Machine-learning estimates, not calculations

| crystal | space group | case | method | result |
|---|---|---|---|---|
| SiGe, ordered as zinc blende (the real alloy is random) | - | first-neighbour pair formed by the Si vacancy and interstitial N | ML-HSE06 | reaction energy gain for v_Si(-1) + N_i(0) → v_Si–N_i(-1) 1.78 eV |
| SiC | F-43m | Fe hopping via vacancies, 3C, on Si's site, paired with a vacancy of Si, charge 0 | estimated r2SCAN | diffusion barrier 5.15 eV |